# Surrogate-model predictions

Calculations on Al4GeSe2 (Pnma) with ML-r2SCAN+rVV10 (remark: without LO-TO splitting) yield a highest zone-center phonon of 437 cm-1. With ML-r2SCANh, we obtain for Hf3N4 (Cmcm) (remark: without LO-TO splitting) a highest zone-center phonon of 787 cm-1. Calculations on MgSeS3 (R3c) with ML-r2SCAN+rVV10 (remark: without LO-TO splitting) yield a highest zone-center phonon of 395 cm-1. With ML-r2SCAN, we obtain for H4C2N6O3 (R3c) (remark: without LO-TO splitting) a highest zone-center phonon of 3208 cm-1. With ML-r2SCAN, we obtain for Ba2GaH7 (Pc) (remark: without LO-TO splitting) a highest zone-center phonon of 1605 cm-1. With ML-r2SCAN+U, we obtain for Sr2CrOsO6 (P4/mcc) (remark: without LO-TO splitting) a highest zone-center phonon of 813 cm-1. Calculations on BaSr6Ti3Si3O20 (Cm, No. 8) with ML-r2SCAN (remark: without LO-TO splitting) yield a highest zone-center phonon of 1015 cm-1. With ML-r2SCAN, we obtain for YLuHf6Cu6F42 (P-1, No. 2) (remark: without LO-TO splitting) a highest zone-center phonon of 669 cm-1. Calculations on Eu2MnZrSe5 (Cmc2_1, No. 36) with ML-r2SCAN+rVV10 (remark: without LO-TO splitting) yield a highest zone-center phonon of 269 cm-1. With ML-r2SCAN+rVV10, we obtain for Y2Te2Se (Ibam) (remark: without LO-TO splitting) a highest zone-center phonon of 225 cm-1. With ML-r2SCAN, we obtain for AgInGeO4 (I-4, No. 82) (remark: without LO-TO splitting) a highest zone-center phonon of 791 cm-1. Calculations on Ba3TeS2 (P-3m1) with ML-r2SCAN+rVV10 (remark: without LO-TO splitting) yield a highest zone-center phonon of 215 cm-1. Calculations on KFe3(SO4)2(OH)6 (C2, No. 5) with ML-r2SCAN+U (remark: without LO-TO splitting) yield a highest zone-center phonon of 3759 cm-1. Calculations on RbGeTaO5 (P2_1/c, No. 14) with ML-r2SCAN (remark: without LO-TO splitting) yield a highest zone-center phonon of 970 cm-1. With ML-r2SCAN+rVV10, we obtain for Mg3CdZn12S16 (I-43m, No. 217) (remark: without LO-TO splitting) a highest zone-center phonon of 372 cm-1. Calculations on Li2CaNaInTe4 (Cm, No. 8) with ML-r2SCANh (remark: without LO-TO splitting) yield a highest zone-center phonon of 328 cm-1.